Output of a DFT surrogate (not calculations).

In0.125Ga0.875Sb/Al0.25Ga0.75Sb heterojunction, pseudomorphic on GaAs(001) by ML-HSE06+SOC (remark: this method failed a lab check) -> conduction band offset E_c(Al0.25Ga0.75Sb) − E_c(In0.125Ga0.875Sb) 0.05 eV
AlP0.25Sb0.75/In0.1875Ga0.8125Sb heterojunction, pseudomorphic on Al0.0625Ga0.9375Sb(001) by ML-HSE06+SOC (remark: this method failed a lab check) -> conduction band offset E_c(In0.1875Ga0.8125Sb) − E_c(AlP0.25Sb0.75) -0.19 eV